1. Ag2 Mg1 W1 (P-6): ML-r2SCAN T_Debye 272 K